These calculated values have been blurred a little, so none is exact.

This section concerns AlSb (110) (F4̄3m)/ZnGa₂O₄ (110) (Fd3̄m), whose W_sep in approximate r2SCAN+rVV10 is 1.87 J m⁻².
At the approximate hybrid DFT (HSE06) level, the metastable double donor level (+/2+) below Ec for the complex formed by a P-for-Si substitution and a N-for-C substitution in 4H-SiC is 1.1 eV.
For the band offset shift (Si₀.₇₅Ge₀.₂₅ − Si) for an interstitial oxygen impurity at the film-substrate interface of Si₀.₇₅Ge₀.₂₅ on Si(001) (1.69×10¹⁴ atoms/cm²) (remark: the alloy is an ordered stand-in; a nearly equal site gives another shift), the approximate hybrid DFT (HSE06) value is 0.08 eV.
Estimated unrelaxed work of separation for BeSr on amorphous Al2O3 (remark: a learned potential made the glass) (approximate DFT (r2SCAN)): 2.8 J m⁻².
As for Se in place of Ge or Si at the interface of Ge on Si(111) (1.95×10¹⁴ per cm²), the energy at the substitutional site in the second Si atomic layer relative to the main interface site with approximate hybrid DFT (HSE06) comes out at 0.03 eV.
Within approximate r2SCAN+rVV10 with HSE06 band edges, the valence-band edge of the film above that of the substrate for F-43m AlP(110) on R3c BiAlO3(11-20) comes to 1.7 eV.
For the complex formed by an O vacancy and an Al vacancy in rhombohedral LaAlO₃ (R3̄c), the binding energy Eb (positive = bound) for V_Al³⁻ + V_O⁺ -> (V_Al-V_O)²⁻ expected from approximate PBE0 is about 1.65 eV.
Going by approximate DFT (r2SCAN), the activation energy of diffusion for V_Al-mediated W_Al diffusion in fcc Al should be about 3.22 eV.
Turning to substitutional C on the Ge site at the GaAs/Ge(110) interface (1.46×10¹⁴ atoms/cm²), the approximate DFT (r2SCAN) band offset shift (GaAs − Ge) amounts to 0.04 eV.
